Compound, Symmetry, Functional, Interband ε2 (3 eV)
tetragonal OAg12F3, "P4/mmm, No. 123", ML-r2SCAN, 5.95